ML-DFT-r2SCAN predicts that Y5Si4Pt14 in P4/nmm, no. 129 has a plasma frequency of 2.83 eV.
ML-DFT-r2SCAN predicts that Pd5Pt7 in P-6m2, no. 187 has a plasma frequency of 5.93 eV.
ML-DFT-r2SCAN predicts that Sr24Ti8ZnGa3 in Pnnm has a plasma frequency of 1.02 eV.
ML-DFT-r2SCAN gives Al3Ga8Pd in Pmma a plasma frequency of 6.15 eV.
ML-DFT-r2SCAN gives MnCoSi in P-62m, no. 189 a plasma frequency of 3.20 eV.
ML-DFT-r2SCAN predicts that Ti3Mo in Immm, no. 71 has a plasma frequency of 4.26 eV.
ML-DFT-r2SCAN gives BaCa2Pt2 in I4/mmm, no. 139 a plasma frequency of 2.68 eV.
ML-DFT-r2SCAN predicts that Co2Ni3Rh in Amm2 has a plasma frequency of 5.61 eV.
ML-DFT-r2SCAN gives Ca2Sc14In24Si2Ge21 in Pmmm, no. 47 a plasma frequency of 3.73 eV.
ML-DFT-r2SCAN gives La2ZrPt4Ga3 in P-4m2 a plasma frequency of 3.09 eV.
ML-DFT-r2SCAN gives Be17Nb4In17 in R-3m, no. 166 a plasma frequency of 3.12 eV.
ML-DFT-r2SCAN gives SrCu4Zr8 in I4/mmm, no. 139 a plasma frequency of 2.51 eV.
ML-r2SCAN+rVV10 predicts that Ba4AsS2 in Cmcm has a plasma frequency of 0.37 eV.
ML-DFT-r2SCAN predicts that Sr4Mg2InAgSn4 in P4/mmm, no. 123 has a plasma frequency of 2.64 eV.
ML-r2SCAN, from the Fermi surface predicts that MgFe3CuB8Mo3 in Pm, no. 6 has a mean plasma frequency of 2.06 eV.
ML-DFT-r2SCAN predicts that Ba2Zr2BiSbPt18 in P4/mmm, no. 123 has a plasma frequency of 2.46 eV.